Within ML-r²SCAN, LaAu11Al [P-6m2] is found to have an interband ε_2 at 3 eV of 8.9.

Within ML-r²SCAN, CaNi2In2 [P4/nmm] is found to have an interband ε_2 at 3 eV of 7.63.

Within ML-r²SCAN, Y3Ru3Pt2Au [P-62m] is found to have an interband ε_2 at 3 eV of 15.5.

Within ML-r²SCAN, La2MgIn10 [I4/mmm] is found to have an interband ε_2 at 3 eV of 14.0.

CaSc4Rh5 [P4/mmm] was studied in ML-r²SCAN, where its interband ε_2 at 3 eV equals 6.73.

ScIn3Pt4 [R-3m] was studied in ML-r2SCAN+rVV10, where its interband ε_2 at 3 eV equals 9.7.

Within ML-r²SCAN, SmAgGa [P63/mmc] is found to have an interband ε_2 at 3 eV of 8.3.

Within ML-r²SCAN, LaMgZn4Ni6 [P-62m] is found to have an interband ε_2 at 3 eV of 11.4.

YMnNiO2 [I-4m2] was studied in ML-r²SCAN, where its interband ε_2 at 3 eV equals 6.03.

YIr5Be2 [Immm] was studied in ML-r²SCAN, where its interband ε_2 at 3 eV equals 15.5.

Within ML-r²SCAN, Mg6Zn8Ga4Ir [I-42m] is found to have an interband ε_2 at 3 eV of 14.5.

Within ML-r²SCAN, Zr5AlP2 [I4/mcm] is found to have an interband ε_2 at 3 eV of 12.4.

Within ML-r²SCAN, Y6Sn2P [P-62m] is found to have an interband ε_2 at 3 eV of 10.5.

LaSb2 [Cmce] was studied in ML-r2SCAN+rVV10, where its interband ε_2 at 3 eV equals 13.2.

Within ML-r²SCAN, ScIn2Sn5 [Imm2] is found to have an interband ε_2 at 3 eV of 13.4.

Within ML-r²SCAN, Rh3Ir2Pt3 [Immm] is found to have an interband ε_2 at 3 eV of 14.7.